Estimated by a model fitted to DFT

With ML-r2SCAN, we obtain for Sb in interstitial configuration in the +1 charge state in zinc-blende CdTe a long-range migration barrier of 0.57 eV.